{"formula": "Ca2Mg3Nb9", "sg": "C222", "xc": "ML-DFT-r2SCAN", "daylight through a 10 nm film [%]": 22}